Within ML-r2SCAN+rVV10 with HSE06 band edges, SnS monolayer in contact with Ni(100) (remark: this method failed a lab check) is found to have an n-type Schottky barrier of 0.69 eV.
h-BN monolayer in contact with Tl(0001) was studied in ML-r2SCAN+rVV10 with HSE06 band edges (remark: this method failed a lab check), where its n-type Schottky barrier equals 2.17 eV.